Machine-learning estimates, not calculations

Fm-3m LaH2(110) on Fd-3m NdPt2(110) by ML-r2SCAN+rVV10 -> work of separation 2.42 J/m²
P63/mmc Ru(10-10) on F-43m NdPdBi(110) by ML-r2SCAN+rVV10 (remark: this method failed a lab check: work of separation) -> work of separation 3.05 J/m²